Machine-learning estimates, not calculations

At the surrogate r2SCAN+rVV10 level, the AlInN2(010) [Pmc2_1] [wurtzite (10-10)]/CrBr3(0001) [R-3] interface shows a W_sep of 0.4 J/m2.

At the surrogate r2SCAN+rVV10 level, Im-3m Li(100) on Pmc21 ScAlN2(110) [wurtzite (10-10)] (remark: this method failed a lab check: work of separation) shows a W_sep of 1.44 J/m2.